Machine-learning estimates, not calculations

When zinc-blende BeTe(110) with a L12 Ni3Si(110) overlayer is calculated with ML-estimated r2SCAN+rVV10 (remark: this method failed a lab check: work of separation), the W_sep is 2.07 J m⁻². When P4/mbm YB4(001) on P-3m1 Hf2N2S(01-11) is calculated with ML-estimated r2SCAN+rVV10 (remark: this method failed a lab check: work of separation), the W_sep is 1.7 J m⁻². We ran ML-estimated r2SCAN+rVV10 on α-Po(100) with a rock-salt HgPo(110) overlayer and found that its W_sep is 0.75 J m⁻². When Pmn21 WTe2(001) on P4/mmm PdHg(101) is calculated with ML-estimated r2SCAN+rVV10, the W_sep is 0.76 J m⁻². We ran ML-estimated r2SCAN+rVV10 on P63mc BeO(11-20) on R-3m KLaTe2(01-12) and found that its W_sep is 0.27 J m⁻². We ran ML-estimated r2SCAN+rVV10 on P63/mmc TaS2(0001) on Pm-3m LaPd3(111) and found that its W_sep is 1.89 J m⁻². We ran ML-estimated r2SCAN+rVV10 on tetragonal AcOBr(001) with a tetragonal Sr2Nb5O9(001) overlayer (remark: this method failed a lab check: work of separation) and found that its W_sep is 0.61 J m⁻². We ran ML-estimated r2SCAN+rVV10 on sodalite-type Ca4Al6O13(100) with a β-Mo2N(001) overlayer (remark: this method failed a lab check: work of separation) and found that its W_sep is 1.95 J m⁻². When CsCl-type PrCd(111) with a cubic Ca(100) overlayer is calculated with ML-estimated r2SCAN+rVV10, the W_sep is 1.41 J m⁻². We ran ML-estimated r2SCAN+rVV10 on orthorhombic Cu2SnTe3(101) with a NaTl-type LiGa(111) overlayer and found that its W_sep is 1.3 J m⁻². When cubic ZrO2(111) with a cubic LaMg2(111) overlayer is calculated with ML-estimated r2SCAN+rVV10 (remark: this method failed a lab check: work of separation), the W_sep is 1.34 J m⁻². When cubic SrTiO3(100) with a sulvanite-type Cu3VSe4(100) overlayer is calculated with ML-estimated r2SCAN+rVV10, the W_sep is 1 J m⁻². We ran ML-estimated r2SCAN+rVV10 on orthorhombic La3TaO7(001) with a tetragonal FePd(001) overlayer (remark: this method failed a lab check: work of separation) and found that its W_sep is 1.66 J m⁻². We ran ML-estimated r2SCAN+rVV10 on bcc Na(110) with a hexagonal Ti5Si3(10-11) overlayer and found that its W_sep is 1.15 J m⁻². We ran ML-estimated r2SCAN+rVV10 on rock-salt MgO(100) with a cubic TiCoSb(110) overlayer and found that its W_sep is 0.86 J m⁻². When Pm-3m ScAl3(110) on Ima2 Sr2In2O5(100) is calculated with ML-estimated r2SCAN+rVV10 (remark: this method failed a lab check: work of separation), the W_sep is 3.49 J m⁻². When Fd-3m YNi2(110) on I-42d CdSnAs2(110) is calculated with ML-estimated r2SCAN+rVV10 (remark: this method failed a lab check: work of separation), the W_sep is 2.71 J m⁻². When Cu3Au(111)/Ti-ended orthorhombic perovskite-type CaTiO3(010) is calculated with ML-estimated r2SCAN+rVV10 (remark: this method failed a lab check: a work of adhesion's change between two substrates), the W_sep is 0.99 J m⁻². When bcc Mo(110) with a cubic LaZn(110) overlayer is calculated with ML-estimated r2SCAN+rVV10, the W_sep is 3.12 J m⁻². When monoclinic Cu2GeS3(010) with a ferroelectric orthorhombic HfO2(100) overlayer is calculated with ML-estimated r2SCAN+rVV10, the W_sep is 0.85 J m⁻². When β′-TaRu(111) with a fcc Co(111) overlayer is calculated with ML-estimated r2SCAN+rVV10, the W_sep is 4.28 J m⁻². When L12 Ni3Si(111) with a rhombohedral Zr3O(0001) overlayer is calculated with ML-estimated r2SCAN+rVV10, the W_sep is 4.59 J m⁻². We ran ML-estimated r2SCAN+rVV10 on Mg(0001)/orthorhombic perovskite-type SrHfO3(001) (remark: this method failed a lab check: a work of adhesion's change between two substrates) and found that its W_sep is 0.93 J m⁻². When rhombohedral Sb2Te3(0001) with a ZrSi2-type HfGe2(010) overlayer is calculated with ML-estimated r2SCAN+rVV10 (remark: this method failed a lab check: work of separation), the W_sep is 1.06 J m⁻².